Estimated by a model fitted to DFT

Formula	Functional	Remark	Result
orthorhombic Ni2Si(101)/orthorhombic YGe(111)	ML-predicted r²SCAN+rVV10	-	work per unit area to separate the interface into two free surfaces 2.69 J m⁻²
cubic KMgF3(100)/tetragonal BaMoO4(001)	ML-predicted r²SCAN+rVV10	-	work per unit area to separate the interface into two free surfaces 0.91 J m⁻²
cubic CsBr(100)/tetragonal CdSiAs2(101)	ML-predicted r²SCAN+rVV10	-	work per unit area to separate the interface into two free surfaces 0.35 J m⁻²
film of Ce(001) on N-terminated Ta2N(11−21)	ML-predicted r²SCAN+rVV10	this method has passed no lab check, and failed one on pairs that react	reversible work per unit area to separate the interface into two free surfaces 2.88 J m⁻²
I4/mcm W2B(001) on Pm-3m AuZn(100)	ML-predicted r²SCAN+rVV10	-	work per unit area to separate the interface into two free surfaces 3.67 J m⁻²
Cmcm LaRh(001) on P4/nmm LaCuOSe(102)	ML-predicted r²SCAN+rVV10	this method failed a lab check: work of separation	work per unit area to separate the interface into two free surfaces 1.53 J m⁻²
cubic Laves phase YPt2(111)/marcasite-type NiSb2(101)	ML-predicted r²SCAN+rVV10	-	work per unit area to separate the interface into two free surfaces 2.31 J m⁻²
body-centered cubic Li(100)/monoclinic Ir4Si5(001)	ML-predicted r²SCAN+rVV10	-	work per unit area to separate the interface into two free surfaces 2.43 J m⁻²
I-42d CdSnP2(100) on Pa-3 PtP2(100)	ML-predicted r²SCAN+rVV10	-	work per unit area to separate the interface into two free surfaces 1.42 J m⁻²
cubic MgAg(110)/tetragonal MgF2(110)	ML-predicted r²SCAN+rVV10	this method failed a lab check: work of separation	work per unit area to separate the interface into two free surfaces 0.64 J m⁻²
rhombohedral Pd20Te7(11-20)/B2 ThTe(111)	ML-predicted r²SCAN+rVV10	-	work per unit area to separate the interface into two free surfaces 3.36 J m⁻²
film of CuPd(110) on TeO2(101)	ML-predicted r²SCAN+rVV10	this method failed a lab check: a work of adhesion's change between two substrates	reversible work per unit area to separate the interface into two free surfaces 0.96 J m⁻²
face-centered cubic Ag(111)/cubic Mo3Ge(100)	ML-predicted r²SCAN+rVV10	-	work per unit area to separate the interface into two free surfaces 2.47 J m⁻²
tetragonal PaAs2(001)/orthorhombic Zr3AlN(001)	ML-predicted r²SCAN+rVV10	-	work per unit area to separate the interface into two free surfaces 2.36 J m⁻²
cubic TaN(100)/hexagonal GaN(10-10)	ML-predicted r²SCAN+rVV10	this method failed a lab check: work of separation	work per unit area to separate the interface into two free surfaces 2.52 J m⁻²
cubic Fe(110)/monoclinic CuAl(001)	ML-predicted r²SCAN+rVV10	-	work per unit area to separate the interface into two free surfaces 3.56 J m⁻²